Learned estimates of DFT results for real and hypothetical materials:

According to ML-DFT-r2SCAN, Ca2Ti3GaGe4 (P-4m2) has a predicted energy gap of 0.00 eV. According to ML-r²SCAN+rVV10 with HSE06 band edges, the point defect H_i in YInS3 (P21/m) (defect formation energy minimized over growth conditions) (remark: further charges may be stable) has a ΔHf (EF = E_VBM + Eg/2) of 1.02 eV. At the ML-DFT-r2SCAN level, KCoS2 (P-3m1) shows a compression modulus of 72 GPa. According to ML-DD-RSH-CAM, the point defect Li_Mg in MgCd2ZnTe4 (I-4) (remark: further charges may be stable) has an acceptor ionization energy (0/−) of 0.15 eV. According to ML-DFT-r2SCAN, the neutral point defect Va_Nb in NbNi4In (Cmcm) (Nb-rich limit) has an energy of formation of 2.52 eV. At the ML-r²SCAN+rVV10 level, C14H23NO2 (P-1) shows an electron effective mass m* of 7.4 m0. At the ML-DFT-r2SCAN level, HgGeF6 (P42/m) shows a shear elastic modulus of 17.1 GPa. According to ML-r²SCAN+U, Cu26OTe20 (I4/m) has a shear elastic modulus of 18.5 GPa. According to ML-DFT-r2SCAN, Nb3Au deposited on ZnSe(001) has an interfacial energy per unit area (γ_int) of 0.68 J m⁻². According to ML-DFT-r2SCAN, crystalline Ti3YC4 on amorphous Al2O3 (remark: a learned potential made the glass) has an unrelaxed W_sep of 3.44 J m⁻². At the ML-HSE06 on a learned potential's paths level, mercury diffusion via vacancies in HgGa2S2 (R-3m) (ion charge: 1, path: the easiest) shows a migration energy ΔEm of 0.81 eV. According to ML-DFT-HSE06, GaTiVO6 (C2/c) has a predicted energy gap of 2.96 eV.